# Output of a DFT surrogate for known or invented materials

Within ML-r2SCAN+rVV10, the Cr(100)/ML Bi<sub>2</sub>Se<sub>3</sub> contact is found to have a unrelaxed work of separation of 5.6 J/m².

a-La<sub>0.36</sub>Zn<sub>0.34</sub>In<sub>0.3</sub>O<sub>1.33</sub> was studied in ML-r2SCAN+rVV10 (remark: a learned potential made the glass), where its Young's modulus equals 86 GPa.

A dilute Cr solute in Hf (P6/mmm) was studied in ML-DFT (r2SCAN), where its heat of solution from its element equals 0.9 eV.

monolayer PdS2 on graphite was studied in ML-r2SCAN+rVV10 with HSE06 band edges (remark: this method failed a lab check), where its electron barrier equals 0.7 eV.